Machine-learning estimates, not calculations

monoclinic HfO$_2$ [P2$_1$/c], iron–sulfur complex (Fe$_{i}$–S$_{O}$)
functional: ML-estimated HSE06
pair binding energy (n-type limit, E$_F$ = E$_c$, isolated defects minus complex): 0.66 eV

2H-WS2 [P63/mmc], Al on W's site next to Ba on W's site
functional: ML-estimated HSE06
pair binding energy (Al$_{W}^{-1}$ + Ba$_{W}^{0}$ -> (Al$_{W}$–Ba$_{W}$)$^{-1}$, isolated defects minus complex): 1.36 eV

zinc-blende SiGe [F$\bar{4}$3m], beryllium–nitrogen complex (Be$_{i}$–N$_{Ge}$), ordered mixed crystal
functional: ML-predicted HSE06
remark: shallow levels aren't counted
(0/-1) thermodynamic transition level above the valence band edge: 0.83 eV

wurtzite ZnO [P63mc], Ga on Zn's site next to interstitial Zn
functional: ML-estimated HSE06
pair binding energy (neutral pair from neutral constituents, isolated defects minus complex): -0.55 eV